Surrogate-model predictions

{"compound": "TmAu(110) on top of Sc2C(0001)", "method": "ML-estimated r2SCAN+rVV10", "work of separation [J/m²]": 2.32}
{"compound": "CuInSe2(101) on top of LaOF(101)", "method": "ML-estimated r2SCAN+rVV10", "work of separation [J/m²]": 0.46}